Compound	Method	Remark	VBM of the first layer relative to the second layer [eV]
AlAsSb (Sb content 93.75%)/AlAsSb (Sb content 75%) heterojunction, coherently strained to (001)-oriented InAs0.9375P0.0625	ML-HSE06 + spin-orbit coupling	this method failed a lab check	0.11
Zn0.1875Mg0.8125S0.5625Se0.4375/GaAs heterojunction, coherently strained to (001)-oriented ZnSe	ML-HSE06 + spin-orbit coupling	this method failed a lab check	-1.92
AlGaAs (Al content 6.25%)/AlP heterojunction, coherently strained to (001)-oriented In0.8125Al0.1875P	ML-HSE06 + spin-orbit coupling	this method failed a lab check	0.80
InGaAs (In content 37.5%)/Hg0.375Mg0.625S0.6875Te0.3125 heterojunction, coherently strained to (001)-oriented InP	ML-HSE06 + spin-orbit coupling	this method failed a lab check	0.64
In0.5625Ga0.4375As/In0.125Al0.875As0.6875Sb0.3125 on In0.625Al0.375As(001)	ML-HSE06 + spin-orbit coupling	this method failed a lab check	0.09
In0.1875Ga0.8125As/MgS on GaAs(001)	ML-HSE06 + spin-orbit coupling	this method failed a lab check	2.52
InAsP (P content 81.25%)/In0.25Al0.75As0.5625Sb0.4375 heterojunction, coherently strained to (001)-oriented Zn0.25Cd0.3125Mg0.4375S0.75Se0.25	ML-HSE06 + spin-orbit coupling	this method failed a lab check	-0.53
InAlP (In content 37.5%)/InAlAs (In content 87.5%) heterojunction, coherently strained to (110)-oriented InP	ML-HSE06 + spin-orbit coupling	this method failed a lab check	-0.64
In0.1875Al0.125Ga0.6875As/GaP on GaAs(001)	ML-HSE06 + spin-orbit coupling	this method failed a lab check	0.29
Si0.875Ge0.125/Al0.3125Ga0.6875P0.625Sb0.375 on Si(001)	ML-HSE06 + spin-orbit coupling	this method failed a lab check	-0.57
Si0.78125Ge0.21875/Si0.96875Sn0.03125 on Si0.5Ge0.5(001)	ML-HSE06 + spin-orbit coupling	this method failed a lab check	0.07
In0.1875Ga0.8125N/In0.0625Ga0.9375N on Al0.1875Ga0.8125N(0001)	ML-HSE06 + spin-orbit coupling	this method failed a lab check	0.16
InP/In0.3125Al0.5Ga0.1875As on GaSb(001)	ML-HSE06 + spin-orbit coupling	this method failed a lab check	-0.23
Si0.28125Ge0.71875/Si0.1875Ge0.8125 on Si0.75Ge0.25(001)	ML-HSE06 + spin-orbit coupling	this method failed a lab check	-0.10
In0.0625Al0.9375As0.3125P0.6875/GaAsSb (Sb content 18.75%) heterojunction, coherently strained to (110)-oriented GaAs	ML-HSE06 + spin-orbit coupling	this method failed a lab check	-1.10
InGaSb (In content 62.5%)/Al0.3125Ga0.6875As0.25Sb0.75 heterojunction, coherently strained to (001)-oriented In0.75Ga0.25As	ML-HSE06 + spin-orbit coupling	this method failed a lab check	0.54
In0.4375Al0.5625As0.5625P0.4375/GaAsSb (Sb content 25%) heterojunction, coherently strained to (110)-oriented InP	ML-HSE06 + spin-orbit coupling	this method failed a lab check	-0.71
CdS/In0.6875Al0.3125As0.625P0.375 on InP(110)	ML-HSE06 + spin-orbit coupling	this method failed a lab check	-1.15
InP/In0.875Ga0.125As0.75P0.25 on InP(001)	ML-HSE06 + spin-orbit coupling	this method failed a lab check	-0.43
Si0.46875Ge0.53125/Si0.28125Ge0.59375Sn0.125 on Si0.9375Sn0.0625(110)	ML-HSE06 + spin-orbit coupling	this method failed a lab check	-0.48
Ge/In0.0625Al0.1875Ga0.75As0.625P0.375 heterojunction, coherently strained to (001)-oriented GaAs	ML-HSE06 + spin-orbit coupling	this method failed a lab check	0.81
In0.5625Al0.4375As0.4375P0.5625/In0.5Al0.3125Ga0.1875As0.8125P0.1875 heterojunction, coherently strained to (001)-oriented InP	ML-HSE06 + spin-orbit coupling	this method failed a lab check	-0.18
In0.5625Al0.0625Ga0.375As/HgZnSe (Hg content 31.25%) heterojunction, coherently strained to (001)-oriented GaAs	ML-HSE06 + spin-orbit coupling	this method failed a lab check	0.64
AlAs0.75Sb0.25/In0.3125Al0.6875As0.5P0.5 on GaP0.375Sb0.625(001)	ML-HSE06 + spin-orbit coupling	this method failed a lab check	0.27
ZnO/In0.125Al0.6875Ga0.1875N on In0.25Ga0.75N(10−10)	ML-HSE06 + spin-orbit coupling	this method failed a lab check	0.24
GaSb/In0.1875Al0.0625Ga0.75As0.5Sb0.5 heterojunction, coherently strained to (001)-oriented InP	ML-HSE06 + spin-orbit coupling	this method failed a lab check	0.43
Al0.8125Ga0.1875P/ZnSe0.375Te0.625 on InP(001)	ML-HSE06 + spin-orbit coupling	this method failed a lab check	-0.28
In0.3125Al0.1875Ga0.5As0.625P0.375/Hg0.5Zn0.5S0.3125Se0.6875 heterojunction, coherently strained to (110)-oriented InP	ML-HSE06 + spin-orbit coupling	this method failed a lab check	0.48
GaAs/InGaP (In content 93.75%) heterojunction, coherently strained to (001)-oriented InP	ML-HSE06 + spin-orbit coupling	this method failed a lab check	0.59
In0.875Al0.125As0.9375P0.0625/In0.9375Al0.0625As0.375P0.625 heterojunction, coherently strained to (001)-oriented InP	ML-HSE06 + spin-orbit coupling	this method failed a lab check	0.26
AlGaN (Al content 75%)/InAlN (In content 25%) heterojunction, coherently strained to (0001)-oriented ZnO	ML-HSE06 + spin-orbit coupling	this method failed a lab check	-0.11
ZnSe/In0.3125Al0.1875Ga0.5P heterojunction, coherently strained to (001)-oriented AlAs0.8125P0.1875	ML-HSE06 + spin-orbit coupling	this method failed a lab check	-0.35